Calculated results with some random noise added

## wurtzite beryllium monoxide, H–vacancy complex (H_i–Va_Be)
approximate HSE06 results
binding energy (positive if they attract) (Fermi level at the valence band's top): 0.81 eV

## monoclinic ordered Hf0.5Zr0.5O2 (space group Pc), Ta–Al complex (Ta_Hf–Al_Zr), atomically ordered alloy
approximate HSE06 results
remark: the host may rearrange around Al_Zr–Ta_Hf(+2); the host may rearrange around Al_Zr(+1)
binding energy (positive if they attract) (Fermi level at the host's own trapped hole's level): 0.01 eV